Estimates, from a fitted model

# ML-estimated energy of formation [eV per atom]; ML-estimated Debye temperature [kelvin]; ML-estimated volume per atom [Å³]; ML-estimated thermal conductivity [W/(m K)]; ML-estimated bulk modulus [gigapascals]
IrF2: -1.27 250 12.85 18 130
Ni₂MnAg: -0.05 310 13.30 63 130
As2Pb0.6657Sn0.2853: -0.07 190 24.5 3.2 46
SmSBr: -2.32 200 28.3 1.3 33
ordered Ga₀.₅In₀.₅F₃: -2.91 350 13.14 5.5 23
YbCd₂: -0.35 180 25.6 30 48
Eu0.4NbTe1.6 (P-3m1): -0.86 190 26.6 1.6 58
Ce₀.₇₉Nd₀.₂₁O₁.₈₇₅ (No. 225): -3.79 440 13.80 6.5 190